Machine-learning estimates, not calculations

surrogate r2SCAN+rVV10 gives Rh(100) deposited on MgO₂H₂(0001) (remark: this method failed a lab check: work of separation) an ideal work of separation of 0.59 J m-2.

surrogate r2SCAN+rVV10 gives Cmcm NaAlF4(010) on I41/a BaMoO4(101) an ideal work of separation of 0.55 J m-2.